Estimates, from a fitted model

# ML-estimated hardness [gigapascals]; ML-estimated highest zone-center phonon frequency [THz]; ML-estimated shear modulus [GPa]; ML-estimated coefficient of thermal conductivity [W/mK]
Nd0.56Cr0.44 | 1.70 6.46 14.6 1.5
Y5Ni4 | 3.31 6.13 18.9 3.0
PdGe1.2Pb0.8 (I4/mcm) | 3.44 6.16 26.3 18
Fe2I | 2.16 8.60 17.3 5.2
Ti0.7Zr0.3B2 | 25.4 25.8 250 100
GaBeFe2 | 6.3 14.4 69 17
Hf9NbSi3Ge2 | 10.7 10.8 93 14
GaSn4 | 0.98 4.44 16.8 31
Gd5Zn5Al12Os4P6 | 6.0 12.7 64 6.7
Mn2CoSi2Rh5 | 6.8 10.8 82 14
MnAl2CrRh4 | 6.3 10.3 95 19
C4CrNbTiZr | 26.6 21.5 178 17
ZnNi2F6 | 3.11 16.1 44.6 5.2
BaNa2SiSe3S | 1.78 14.9 15.9 0.9
Pt0.9Rh0.1 | 0.92 5.73 70 52
Pt3.32Rh2.68 | 1.02 6.31 111 80